Calculated results with some random noise added

According to approximate HSE06, sulfur at a nitrogen site paired with the nitrogen vacancy in 2H-AlN (remark: S_N–v_N(+4) may not be converged) has a Fermi-level-dependent binding energy at the valence band's top of -1.08 eV.

According to approximate HSE06, P on Ge's site next to a vacancy of Si in zinc-blende SiGe (an ordered alloy) has an energy gain upon P_Ge(+1) + v_Si(-2) → P_Ge–v_Si(-1) of 1.44 eV.

At the approximate HSE06 level, a complex of As at a N site and Be replacing a Ga atom in alpha-GaN (remark: As_N–Be_Ga can rearrange into a lower defect) shows a stabilization energy of the pair in As_N(0) + Be_Ga(-1) → As_N–Be_Ga(-1) of 0.83 eV.

At the approximate HSE06 level, the first-neighbour pair formed by Li occupying one Ga site and the V_O defect in beta-Ga2O3 shows a binding energy associated with Li_Ga(-1) + v_O(+2) → Li_Ga–v_O(+1) of 1.7 eV.

At the approximate HSE06 level, the C_O-Ge_In pair in bixbyite In2O3 shows a neutral binding energy of 0.61 eV.

At the approximate HSE06 level, a nearest-neighbor pair of P in place of one S atom and N at a S site in 2H-MoS2 (P63/mmc) shows an equilibrium binding energy at the valence band's top of 0.29 eV.

At the approximate HSE06 level, the F_O-V_O pair in cubic Y2O3 shows a binding energy (attraction positive) for F_O(-1) + v_O(-1) → F_O–v_O(-2) of 0.31 eV.

At the approximate HSE06 level, Zn replacing a Si atom beside a C atom occupying a Si site in silicon shows a binding energy for C_Si(0) + Zn_Si(-2) → C_Si–Zn_Si(-2) of 0.5 eV.

According to approximate HSE06, the P_Si-V_N complex in β-Si3N4 (remark: P_Si–v_N can rearrange into a lower defect) has a neutral-state association energy of 3.87 eV.

At the approximate HSE06 level, Sc on the Hf sublattice adjacent to Sr at a site normally held by Hf in HfZrO4 (Pc) (an ordered alloy) shows a binding energy (positive if they attract) (Sc_Hf(0) + Sr_Hf(0) → Sc_Hf–Sr_Hf(0)) of 1.3 eV.

At the approximate HSE06 level, Al at a site normally held by La immediately neighbouring a vacancy left by a missing O atom in A-La2O3 shows a E_B (neutral) of -0.27 eV.

At the approximate HSE06 level, a Ga_Ge substitution next to substitutional N on the O sublattice in argutite (GeO2) shows a binding energy, neutral complex from neutral partners of 0.51 eV.

At the approximate HSE06 level, a nearest-neighbor pair of a Hf_Zr substitution and C substituting for O in monoclinic ZrO2 (P21/c) (remark: the host may rearrange around C_O(+4)) shows a binding energy of the pair in charge state +4 of -0.25 eV.

According to approximate HSE06, a vacant silicon site beside boron at a carbon site in 4H-SiC (P63mc) (remark: B_C–v_Si(-1) can rearrange into a lower defect; B_C–v_Si can rearrange into a lower defect; v_Si can rearrange into a lower defect) has a binding energy of the pair in charge state -1 of 1.24 eV.

At the approximate HSE06 level, the nearest-neighbour pair of one S atom in place of a host Ge atom and an extra O atom between lattice sites in diamond-cubic Ge (Fd-3m) shows a pair binding energy (S_Ge(0) + O_i(0) → S_Ge–O_i(0)) of 0.43 eV.

According to approximate HSE06, the Zr_Sc-V_O complex in cubic Sc2O3 has a fixed-charge binding energy (q = 0) of 0.01 eV.

At the approximate HSE06 level, Zr on Al's site next to Zr on Al's site in α-Al2O3 shows a binding energy of the -1 complex of 2.04 eV.

At the approximate HSE06 level, Sn on Si's site next to interstitial Na in α-quartz SiO2 shows a complex binding energy for total charge 0 of 1.66 eV.

According to approximate HSE06, the Y_Hf-V_O pair in monoclinic HfO2 (remark: the host may rearrange around Y_Hf(+1)) has a complex binding energy with E_F at the host's own trapped hole's level of 0.3 eV.

At the approximate HSE06 level, the first-neighbour pair formed by W substituting for In and Ga on the Zn sublattice in InGaZnO4 (P2/m) (an ordered alloy) shows a binding energy (positive if they attract) (Ga_Zn(+1) + W_In(+2) → Ga_Zn–W_In(+3)) of -0.85 eV.

According to approximate HSE06, a Be_B substitution paired with a vacancy on the nitrogen site in BN (F-43m) (remark: v_N can rearrange into a lower defect) has a reaction energy gain for Be_B(-1) + v_N(0) → Be_B–v_N(-1) of 0.78 eV.

At the approximate HSE06 level, substitutional Si on the B site as a nearest neighbour of As occupying one B site in cubic BAs shows a binding energy for As_B(0) + Si_B(+1) + 2 e⁻ → As_B–Si_B(-1) of 0.87 eV.

At the approximate HSE06 level, a vacancy on the O sublattice in the first coordination shell of the N-on-O substitution in rhombohedral LaAlO3 (remark: N_O–v_O(+6) may not be converged) shows a binding energy (positive if they attract) (N_O(+4) + v_O(+2) → N_O–v_O(+6)) of -0.64 eV.

According to approximate HSE06, the H_i defect and Mg occupying one Ga site on neighbouring sites in cubic GaP has a fixed-charge binding energy for Mg_Ga(-1) + H_i(+1) → Mg_Ga–H_i(0) of 1 eV.

According to approximate HSE06, In on Zn's site next to Na on Zn's site in wurtzite ZnO (remark: a level of Na_Zn may be missing) has a neutral complex dissociation energy of 2.64 eV.

At the approximate HSE06 level, Cd on In's site next to Sn on In's site in zinc-blende InP shows a Fermi-level-dependent binding energy at mid-gap of 0.43 eV.